None of the values below was calculated or measured; each is a machine-learned estimate of what the named method would yield. Some random noise has been added.

For the complex formed when interstitial aluminum joins the Mg4V cluster in diamond-cubic germanium (Fd-3m, #227) (remark: all defects neutral), the ML-HSE incremental interstitial binding energy is 3.90 eV.
For the pairing energy (neutral pair from neutral constituents, energy cost of separating the pair) for B_i-Sc_i in diamond cubic Si, the ML-HSE value is 2.1 eV.
For an interstitial copper atom added to the B2V complex in Ge, the interstitial binding energy (relative to the existing neutral cluster and a distant neutral interstitial, positive if bound) expected from ML-HSE is about 3.5 eV.
The E_b for neutral pair from neutral constituents (positive if bound) that ML-HSE assigns to Ga_Si–Sc_Si in diamond cubic Si is 0.4 eV.
ML-HSE puts the complex binding energy for neutral pair from neutral constituents (positive means attraction) for the chlorine–tantalum complex (Cl_{i}–Ta_{i}) in diamond-cubic Ge at about 0.5 eV.
For Cd on Ge's site next to Zr on Ge's site in diamond-cubic Ge (Fd-3m), the pair binding energy (neutral pair from neutral constituents, positive = bound) expected from ML-HSE is 0.8 eV.
The ML-HSE binding energy (> 0 is attractive) for neutral pair from neutral constituents for an Ag–Ga defect pair (Ag_Si–Ga_Si) in zinc-blende Si0.5Ge0.5 (alloy in an ordered configuration) is 0.26 eV.
